# Surrogate-model predictions

Sc3PtO (Cmcm) by ML-DFT-r2SCAN -> ε1 at 633 nm -2.5
NiAu3As8 (R-3) by ML-DFT-r2SCAN -> ε1 at 633 nm 4.1
Ni3ZnSi (Pm-3m) by ML-DFT-r2SCAN -> ε1 at 633 nm -6.3
AlGe (C2/m) by ML-DFT-r2SCAN -> ε1 at 633 nm 14.4
Sn5LaSb (P4/mmm) by ML-DFT-r2SCAN -> ε1 at 633 nm -19.5
Zr4Al3Zn2Co2 (Amm2) by ML-DFT-r2SCAN -> ε1 at 633 nm 1.9
Pd3TcHf8 (C2/m) by ML-r²SCAN+rVV10 -> ε1 at 633 nm 1.3
Nb3Hf5Co2 (P4/mbm) by ML-DFT-r2SCAN -> ε1 at 633 nm -4.1
La3Mg4Ni9Pt12 (Cmcm) by ML-DFT-r2SCAN -> ε1 at 633 nm -5.6
Sr6InCo2Ru4Pt2 (C2/c) by ML-DFT-r2SCAN -> ε1 at 633 nm 0.5
Co3FePt (Cmcm) by ML-DFT-r2SCAN -> ε1 at 633 nm -7.7
Au5InGa6 (Immm) by ML-DFT-r2SCAN -> ε1 at 633 nm -25.5
SrLa2YCu5Si5B2 (P-3m1) by ML-DFT-r2SCAN -> ε1 at 633 nm 3.6
La2CoSc (Fdd2) by ML-DFT-r2SCAN -> ε1 at 633 nm -3.1
YAgPtGa2 (Imm2) by ML-DFT-r2SCAN -> ε1 at 633 nm -7.9
Co4RhGa5 (P4/mmm) by ML-DFT-r2SCAN -> ε1 at 633 nm 1.5